Estimated by a model fitted to DFT

With ML-estimated r2SCAN+rVV10, we obtain for the hexagonal NiAs(101̄1)/TiSi₂(010) (Cmcm) interface a work of separation of 3.38 J/m².

With ML-estimated r2SCAN+rVV10, we obtain for a film of Mo(110) on Nb-terminated Nb₂AlC(0001) (remark: this method has passed no lab check, and failed one on pairs that react) a work of separation of 5.39 J/m².

Calculations on P213 CoSi(110) on I4/m Zr5Te4(100) with ML-estimated r2SCAN+rVV10 yield a work of separation of 1.45 J/m².

With ML-estimated r2SCAN+rVV10, we obtain for the hexagonal Hf₃Al₃C₅(0001)/orthorhombic YSi(010) interface a work of separation of 1.96 J/m².

Calculations on the orthorhombic FeAl₆(100)/tetragonal TaMoN(001) interface with ML-estimated r2SCAN+rVV10 yield a work of separation of 1.67 J/m².

Calculations on the orthorhombic Y₄C₅(100)/tetragonal Co₂B(110) interface with ML-estimated r2SCAN+rVV10 yield a work of separation of 2.58 J/m².

With ML-estimated r2SCAN+rVV10, we obtain for the bcc W(100)/orthorhombic Pd₃S(111) interface a work of separation of 5.05 J/m².

With ML-estimated r2SCAN+rVV10, we obtain for the C40 NbGe₂(101̄1)/orthorhombic PbBr₂(001) interface (remark: this method failed a lab check: work of separation) a work of separation of 0.68 J/m².

With ML-estimated r2SCAN+rVV10, we obtain for the orthorhombic PdSi(111)/hexagonal Ti₂GaC(0001) interface a work of separation of 4.49 J/m².

With ML-estimated r2SCAN+rVV10, we obtain for the L12 VRh₃(100)/tetragonal MgSiAs₂(001) interface (remark: this method failed a lab check: work of separation) a work of separation of 3.26 J/m².

With ML-estimated r2SCAN+rVV10, we obtain for P-3m1 TiSe2(0001) on P63/mmc LiO(0001) (remark: this method failed a lab check: work of separation) a work of separation of 0.53 J/m².

Calculations on the rutile IrO₂(101)/monoclinic Y₂Si₂O₇(010) interface with ML-estimated r2SCAN+rVV10 (remark: this method failed a lab check: work of separation) yield a work of separation of 1.24 J/m².